ML estimates for real and hypothetical materials

Within ML-r2SCAN+rVV10, (Ta2O5)0.54(SiO2)0.413(Al2O3)0.048 glass (remark: a learned potential made the glass) is found to have a ρ of 5.92 g/cc.